FeVSe$_4$(010) surface (space group Cm); ML-r2SCAN+rVV10; vacuum work function: 5.56 eV
amorphous Ca$_{0.9}$Y$_{0.1}$O$_{1.05}$/gallium nitride interface; ML-r2SCAN with hybrid band edges (remark: a learned potential made the glass; this method failed a lab check); conduction-band offset ΔE$_c$ (barrier for electrons): 1.05 eV
melt-quenched amorphous Ge$_{17}$Si$_{21}$Te$_{62}$; ML-r2SCAN+D3 (remark: a learned potential made the glass); E$_{form}$: 0.04 eV per atom
amorphous SiO$_2$/HfO$_2$ with a mixed-oxide dipole layer (75% Dy, 25% Ta); ML-DFT-r2SCAN (remark: a learned potential made the glass; this method failed a lab check; the HfO2 is largely crystalline); threshold voltage shift: -0.268 V